CuMgAlTe3 [Cm, #8] | ML-r²SCAN+rVV10 and r²SCAN | hole–LO-phonon Fröhlich coupling α_h: 0.50
Ba5Hf2S11 [P-1] | ML-r²SCAN | hole–LO-phonon Fröhlich coupling α_h: 4.0
Ba2Ga2GeO7 [P21, #4] | ML-r²SCAN | hole–LO-phonon Fröhlich coupling α_h: 8.9
Ba6Ca3RhBr3N4 [C2/m, #12] | ML-r²SCAN+rVV10 and r²SCAN | hole–LO-phonon Fröhlich coupling α_h: 3.7
K2Li(NH2)3 [P42/m, #84] | ML-r²SCAN | hole–LO-phonon Fröhlich coupling α_h: 14.6
Rb2MnS2 [Ibam, #72] | ML-r²SCAN | hole–LO-phonon Fröhlich coupling α_h: 7.1
ZnMoO4 [Cmcm] | ML-r²SCAN | hole–LO-phonon Fröhlich coupling α_h: 3.07
CuMg14AlO16 [P4/mmm] | ML-r²SCAN | hole–LO-phonon Fröhlich coupling α_h: 7.6
Ba3SnS4 [P4/mmm, #123] | ML-r²SCAN+rVV10 and r²SCAN | hole–LO-phonon Fröhlich coupling α_h: 1.85
Ba3GaTe4Cl [Pnma] | ML-r²SCAN+rVV10 and r²SCAN | hole–LO-phonon Fröhlich coupling α_h: 2.21
Hf2O(PO4)2 [P-1, #2] | ML-r²SCAN | hole–LO-phonon Fröhlich coupling α_h: 8.2
La11Bi7Sb2O37 [P1, #1] | ML-r²SCAN | hole–LO-phonon Fröhlich coupling α_h: 4.7